Learned estimates of DFT results:

formula & space group & functional & result \\
\hline
orthorhombic Hf$_2$ReB$_3$ & Pnma & ML-r²SCAN & net spin moment 0.000 μ_B/atom \\
tetragonal La$_{15}$Sc$_3$Zn$_8$Au$_4$ & P4/mmm & ML-r²SCAN & imaginary part of the interband dielectric function at 3 eV 8.1 \\